Approximate values from a learned model for possibly hypothetical materials.

[ML-r²SCAN] NdSiS (space group C2/c): localised surface plasmon Q factor (−ε1/ε2) for 633 nm light = 0.00
[ML-r²SCAN] HfWAl2 (space group P4/mmm): localised surface plasmon Q factor (−ε1/ε2) for 633 nm light = 0.21
[ML-r²SCAN] CaIn₇ intermetallic (space group Fm3̄m): localised surface plasmon Q factor (−ε1/ε2) for 633 nm light = 2.43
[ML-r²SCAN] Ba₂MgIr₃ intermetallic (space group P4/mmm): localised surface plasmon Q factor (−ε1/ε2) for 633 nm light = 0.08
[ML-r²SCAN] V₁₅Ga₁₂IrPdPt₁₅ (space group R3m): localised surface plasmon Q factor (−ε1/ε2) for 633 nm light = 0.01
[ML-r²SCAN] Ti3Au2Ga (space group P4/mmm): localised surface plasmon Q factor (−ε1/ε2) for 633 nm light = 0.06
[ML-r²SCAN] IrNi3 (space group Pm-3m): localised surface plasmon Q factor (−ε1/ε2) for 633 nm light = 0.73
[ML-r²SCAN] Cu3As2Se2 (space group C2/m): localised surface plasmon Q factor (−ε1/ε2) for 633 nm light = 0.11
[ML-r²SCAN] HfScGa₁₆Cu₈ intermetallic (space group I4/mmm): localised surface plasmon Q factor (−ε1/ε2) for 633 nm light = 0.39
[ML-r²SCAN] Ca₃Sr₃Ni₄ intermetallic (space group Amm2): localised surface plasmon Q factor (−ε1/ε2) for 633 nm light = 0.22
[ML-r²SCAN] Cu₂Ir₅Pd₅ intermetallic (space group I4₁/acd): localised surface plasmon Q factor (−ε1/ε2) for 633 nm light = 0.84
[ML-r²SCAN] Mg8NiAu2 (space group Immm): localised surface plasmon Q factor (−ε1/ε2) for 633 nm light = 0.31
[ML-r²SCAN] Sr2MgIn6 (space group P-3m1): localised surface plasmon Q factor (−ε1/ε2) for 633 nm light = 0.55
[ML-r²SCAN] Ga₂As₂Sb₅ (space group P3̄m1): localised surface plasmon Q factor (−ε1/ε2) for 633 nm light = 0.15
[ML-r²SCAN] Ag2InAl (space group P4/mmm): localised surface plasmon Q factor (−ε1/ε2) for 633 nm light = 1.10
[ML-r²SCAN] Ta₄Ti₃Zn₂CoSn₆ (space group Cm): localised surface plasmon Q factor (−ε1/ε2) for 633 nm light = 0.00